Compound, Space group, Case, Functional, Remark, Result
Si(111) (Fd-3m) grown on Sr2ZnN2(001) (I4/mmm), -, -, ML-r2SCAN+rVV10, this method failed a lab check, separation work 1.27 J/m^2
Cd6SnSe8, "F-43m, cubic", -, ML-r2SCAN+rVV10, -, formation energy -0.63 eV per atom
BiN, Pa-3, -, ML-r2SCAN, -, shear modulus of elasticity 16.1 GPa
BiGaO3, "Amm2, orthorhombic", -, "ML-r2SCAN, quasi-harmonic to first order", -, r2SCAN-calculated average linear thermal expansivity at room temperature 8.0 ppm/°C
La3Br2NO2, "P-1, triclinic", -, ML-r2SCAN, -, electronic dielectric constant 4.57
CuGaF5, "Immm, orthorhombic", -, ML-r2SCAN, -, bulk modulus B0 95 GPa
TiVSnC(01-12) surface, "P-3m1, trigonal", -, ML-r2SCAN, -, WF 3.99 eV
glassy Zr0.68Si0.21Zn0.11O1.89, -, -, ML-r2SCAN with HSE06's shift, a learned potential made the glass; this method failed a lab check, predicted Eg (Tauc) 5.26 eV
"glassy HfMgOxNy (Hf:Mg = 93:7, O:N = 83:17)", -, -, ML-r2SCAN+rVV10, a learned potential made the glass, formation energy per atom (E_form) -3.33 eV per atom
Cr, "Im-3m, cubic", dilute Mo dopant, ML-r2SCAN, -, heat of solution ΔH_sol from the pure element 0.59 eV
glassy Si0.38B0.24Ca0.19Al0.19O1.595, -, -, ML-r2SCAN, a learned potential made the glass, zero-frequency dielectric constant 6.12
Rh2Te3, R-3c, -, ML-r2SCAN, -, bulk modulus B0 103 GPa
Nb5AlSn2, "I4/mcm, tetragonal", -, ML-r2SCAN, -, Drude plasma energy ħΩ_p 2.66 eV
CaW3N6(11-24) surface, "P6_3/mcm, hexagonal", -, ML-r2SCAN+rVV10, -, WF 5.35 eV
"PbZrxTi1−xO3 (x = 0.5)–LaScO3 heterointerface, pseudomorphic on PbSnO3(001)", -, -, an ML model of a dielectric-dependent hybrid+SOC, this method failed a lab check, conduction-band offset (LaScO3 minus PbZr0.5Ti0.5O3) 2.05 eV
amorphous W65Si29Mg6 oxide, -, -, ML-r2SCAN+rVV10, a learned potential made the glass, elastic modulus (E) 40.9 GPa
Np, Fm-3m, -, ML-r2SCAN, -, Drude plasma energy ħΩ_p 5.62 eV
glassy Si0.64Sc0.23La0.13O1.82, -, -, ML-r2SCAN+rVV10, a learned potential made the glass, ρ 3.25 g/cc
Ta3TiNbBeB9, P3m1, -, ML-r2SCAN, -, predicted Eg 0.00 eV
glassy Ge0.18Si0.43Te0.23Se0.16, -, -, ML-r2SCAN, a learned potential made the glass, zero-frequency dielectric constant 14.0
A15 W, -, dilute Mo dopant, ML-r2SCAN, -, heat of solution ΔH_sol from the pure element 0.04 eV
Ga2Si4Bi9Pd6Au16, "C2/m, monoclinic", -, ML-r2SCAN, -, unscreened plasma frequency ωp from the r²SCAN functional 3.82 eV
Ru(0001) in contact with BP(110), -, -, ML-r2SCAN+rVV10, this method failed a lab check, ideal work of separation (W_sep) 3.48 J/m^2
HgNi, Cmcm, -, ML-r2SCAN, -, intrinsic resistivity at 300 K 12.5 micro-ohm cm